Ta2VRh5 (Pbam); ML-r2SCAN; bulk modulus B0: 257 GPa
CeMg3P3 (R-3); ML-r2SCAN; bulk modulus B0: 61 GPa
BaPd2GaSb (P4/nmm); ML-r2SCAN; bulk modulus B0: 75 GPa
CuPtIrS4 (Imma); ML-r2SCAN; bulk modulus B0: 123 GPa
Be6Cr2Fe3Re4 (Pm-3m); ML-r2SCAN; bulk modulus B0: 186 GPa
LiIn2PS2 (I-4m2); ML-r²SCAN+rVV10; bulk modulus B0: 49.2 GPa
FrBH3 (Cm); ML-r²SCAN+rVV10; bulk modulus B0: 14.3 GPa
GaSn2Sb (I-42d); ML-r²SCAN+rVV10; bulk modulus B0: 47.0 GPa
InAsTe (Pnma); ML-r²SCAN+rVV10; bulk modulus B0: 23.7 GPa
Sc10Tl6Hg7SbPd4 (P6_3/mcm); ML-r2SCAN; bulk modulus B0: 79 GPa
ordered NdTe0.5Se0.5 (R3m); ML-r²SCAN+rVV10; bulk modulus B0: 71 GPa
Ca5AuAg4 (P4/mmm); ML-r2SCAN; bulk modulus B0: 43.6 GPa
Ba2MgO3 (Fddd); ML-r2SCAN; bulk modulus B0: 75 GPa
CaNi(SiO3)2 (R-3c); ML-r²SCAN+U; bulk modulus B0: 134 GPa
Rb2Y2US6 (P-42m); ML-r²SCAN+rVV10; bulk modulus B0: 39.9 GPa
YLa2In3 (P-3m1); ML-r²SCAN+rVV10; bulk modulus B0: 57 GPa
Pd5Si4O12 (C2/m); ML-r2SCAN; bulk modulus B0: 63 GPa
Ca3Cr2Po4O14 (C2/c); ML-r²SCAN+U; bulk modulus B0: 82 GPa
Sr21Mg2In15N7 (R-3m); ML-r2SCAN; bulk modulus B0: 39.5 GPa
Ca4PdZn3 (Pmm2); ML-r2SCAN; bulk modulus B0: 37.1 GPa
K4Mn4Hg4As2O13 (R-3m); ML-r2SCAN; bulk modulus B0: 49.7 GPa
Ba3Sr3Cu6As2Au (P4/mmm); ML-r2SCAN; bulk modulus B0: 41.0 GPa
Hf2TiN3 (Immm); ML-r2SCAN; bulk modulus B0: 277 GPa
ScHf4C6 (I4/mmm); ML-r2SCAN; bulk modulus B0: 223 GPa